Machine-learning estimates, not calculations

Crystal & Method & Remark & Work of separation [J m⁻²] \\
\hline
orthorhombic BaI2(001) on top of rhombohedral RbHoO2(0001) & ML-predicted r2SCAN+rVV10 & - & 0.21 \\
Cmcm ZrSi(010) on P4/nmm NdOCl(001) & ML-predicted r2SCAN+rVV10 & this method failed a lab check: work of separation & 0.28 \\
cubic CoAl(100) on top of β-Mn-type Mo3Al2C(100) & ML-predicted r2SCAN+rVV10 & - & 5.57 \\
hexagonal Ru(10-11) on top of t-HfO2(001) & ML-predicted r2SCAN+rVV10 & this method failed a lab check: work of separation & 1.67 \\
L12 Ni3Si(111) on top of hexagonal Be(0001) & ML-predicted r2SCAN+rVV10 & - & 3.87 \\
trigonal Ag2F(01-11) on top of ε-GaSe(0001) & ML-predicted r2SCAN+rVV10 & this method failed a lab check: work of separation & 0.59 \\
L12 ScRh3(111) on top of cubic Ir(100) & ML-predicted r2SCAN+rVV10 & - & 5.16 \\
Fm-3m LiBr(100) on F-43m YNiBi(110) & ML-predicted r2SCAN+rVV10 & - & 0.49 \\
Pm-3m PdCu3(100) on C2/m Hf2Te(001) & ML-predicted r2SCAN+rVV10 & - & 2.14 \\
hexagonal NbB2(10-11) on top of ε-Ni3N(10-11) & ML-predicted r2SCAN+rVV10 & - & 4.45 \\
antifluorite Rh2P(110) on top of tetragonal MnF2(100) & ML-predicted r2SCAN+rVV10 & this method failed a lab check: work of separation & 0.55 \\
δ-TaNi3(001) on top of cubic BaF2(111) & ML-predicted r2SCAN+rVV10 & this method failed a lab check: work of separation & 0.7 \\
body-centered cubic Ta(110) on top of orthorhombic SrHfO3(010) & ML-predicted r2SCAN+rVV10 & this method failed a lab check: work of separation & 1.84 \\
rhombohedral Bi(0001) on top of cubic LuRh2(111) & ML-predicted r2SCAN+rVV10 & - & 1.68 \\
hexagonal Ti2InN(0001) on top of cubic KCl(100) & ML-predicted r2SCAN+rVV10 & this method failed a lab check: work of separation & 0.38 \\
hexagonal Tm(10-11) on top of CrB-type TaB(010) & ML-predicted r2SCAN+rVV10 & - & 3.93 \\
cubic LuMg(110) on top of orthorhombic Zr3AlN(021) & ML-predicted r2SCAN+rVV10 & - & 3.08 \\
face-centered cubic Pt(110) on top of hexagonal Nb2AlC(0001) & ML-predicted r2SCAN+rVV10 & - & 6.16 \\
P21 AsS2(100) on Fddd RuAl2(101) & ML-predicted r2SCAN+rVV10 & - & 1.6 \\
orthorhombic Ir3Si4(100) on top of cubic Nb3Sn(100) & ML-predicted r2SCAN+rVV10 & - & 3.71 \\
orthorhombic IrGe(001) on top of tetragonal Ti5Te4(110) & ML-predicted r2SCAN+rVV10 & - & 1.51 \\
I41md TaP(001) on Fm-3m ScSe(100) & ML-predicted r2SCAN+rVV10 & - & 2.11 \\
Pm-3m Ni3Si(100) on P41212 SiO2(100) & ML-predicted r2SCAN+rVV10 & this method failed a lab check: work of separation & 2.42 \\
monoclinic Mg3P2O8(011) on top of monoclinic HfZrO4(102) [ferroelectric hafnia (210)] & ML-predicted r2SCAN+rVV10 & - & 1.24 \\
B1 NaH(100) on top of cubic LiCl(100) & ML-predicted r2SCAN+rVV10 & - & 0.26 \\
scheelite-type SrZnF4(101) on top of cubic BAs(110) & ML-predicted r2SCAN+rVV10 & - & 1.18 \\
tetragonal ZnGa2Te4(100) on top of zinc-blende BN(100) & ML-predicted r2SCAN+rVV10 & - & 0.67 \\
CsCl-type TbMg(110) on top of CsCl-type TiTc(110) & ML-predicted r2SCAN+rVV10 & - & 2.96 \\
P21/m HfSe3(001) on C2/c ZnSiO3(100) & ML-predicted r2SCAN+rVV10 & - & 0.41 \\
orthorhombic BaCu2S2(101) on top of cubic Ge(111) & ML-predicted r2SCAN+rVV10 & - & 1.48 \\
cubic MgSe(100) on top of hexagonal BeO(10-10) & ML-predicted r2SCAN+rVV10 & - & 0.45 \\
P63/mmc Ru(0001) on Fm-3m PbS(100) & ML-predicted r2SCAN+rVV10 & this method failed a lab check: work of separation & 2.07 \\